# Values estimated by a neural network for real and hypothetical materials

NiIn2GeO6 in P1, no. 1; ML-r2SCAN+U (remark: without LO-TO splitting); highest Γ-point phonon frequency 685 cm⁻¹